Predictions of a model fitted to DFT for known or invented materials (not simulated directly):

Ga2RhNiY (P3m1, no. 156) was studied in ML-DFT (r2SCAN), where its formation energy per atom equals -0.70 eV per atom.
Within ML-r2SCAN+U and HSE06, Li4Cu8Mo5O17 (P-1) is found to have a static dielectric constant ε_0 of 13.0.
The hydrogen interstitial in stannite-type SnHgCu2S4 was studied in ML-hybrid DFT (HSE06) (remark: further charges may be stable), where its E(+/0) - E_VBM equals 0.68 eV.
The (110) face of CuFeS2 (copper iron sulfide) (I-42d, no. 122) (from the bulk band edges) was studied in ML-hybrid DFT (HSE06), where its IP equals 6.56 eV.
the Mo2Sm2C3(100) surface (C2/m, no. 12) was studied in ML-RPBE, where its DFT (RPBE) adsorption energy for O* equals -2.32 eV.
Within ML-DFT (r2SCAN), PaYCeO6 (Fdd2, no. 43) is found to have a directionally averaged lattice thermal conductivity κ_l at 300 K for a monoisotopic composition (Peierls–Boltzmann equation, r2SCAN) of 4.6 W/(m·K).
Within ML-r2SCAN+rVV10, the (30-2) surface of CaMn2GeN4 (P21/c) is found to have an IP of 3.85 eV.
Within ML-DFT (r2SCAN), FeTlO2 (P63mc, no. 186) is found to have a static dielectric constant ε_0 of 21.4.